Surrogate-model predictions

At the ML-r²SCAN+rVV10 level, face-centered cubic Al(111) on top of hexagonal Zr(10-10) shows a work of interfacial separation of 3.12 J m-2.
At the ML-r²SCAN+rVV10 level, hexagonal MoN(10-10) on top of cubic MgPd(100) shows a work of interfacial separation of 2.59 J m-2.
At the ML-r²SCAN+rVV10 level, the PtSi(210)/Pd(001) interface (remark: this method has passed no lab check, and failed one on pairs that react) shows a work of separation (WoS) of 3.49 J m-2.
At the ML-r²SCAN+rVV10 level, tetragonal PaAs2(001) on top of tetragonal PdS(001) (remark: this method failed a lab check: work of separation) shows a work of interfacial separation of 1.66 J m-2.
At the ML-r²SCAN+rVV10 level, cubic MgPd(110) on top of rhombohedral LaCuO2(01-12) (remark: this method failed a lab check: work of separation) shows a work of interfacial separation of 1.06 J m-2.
According to ML-r²SCAN+rVV10, hexagonal WC(10-11) on top of orthorhombic RuB2(110) has a work of interfacial separation of 4.9 J m-2.
At the ML-r²SCAN+rVV10 level, orthorhombic Y3Ge4(001) on top of cubic InSb(110) (remark: this method failed a lab check: work of separation) shows a work of interfacial separation of 1.06 J m-2.
At the ML-r²SCAN+rVV10 level, cubic Sc3InN(110) on top of orthorhombic BaPdS2(110) (remark: this method failed a lab check: work of separation) shows a work of interfacial separation of 2.34 J m-2.
According to ML-r²SCAN+rVV10, fcc Cu(111) on top of pyrite-type PdAs2(100) has a work of interfacial separation of 2.24 J m-2.
At the ML-r²SCAN+rVV10 level, P213 RuSi(100) on I-42d AgGaTe2(101) shows a work of interfacial separation of 1.39 J m-2.
According to ML-r²SCAN+rVV10, monoclinic Pt3Si(110) on top of trigonal La2O2S(0001) (remark: this method failed a lab check: work of separation) has a work of interfacial separation of 1.35 J m-2.
At the ML-r²SCAN+rVV10 level, B1 ThSe(100) on top of cubic RbCl(100) (remark: this method failed a lab check: work of separation) shows a work of interfacial separation of 0.2 J m-2.
According to ML-r²SCAN+rVV10, C2/m Sr2Ru3O10(100) on P-6c2 BaTiSi3O9(0001) (remark: this method failed a lab check: work of separation) has a work of interfacial separation of 0.93 J m-2.
At the ML-r²SCAN+rVV10 level, TaN(11-20) (P-6m2) on top of β-DyH2(110) shows a work of interfacial separation of 2.8 J m-2.
At the ML-r²SCAN+rVV10 level, R-3m HgIn(10-14) on Pm-3m YbHg(100) shows a work of interfacial separation of 2.19 J m-2.
According to ML-r²SCAN+rVV10, 3C-Ag(110) on top of cubic PdCu3(110) has a work of interfacial separation of 2.47 J m-2.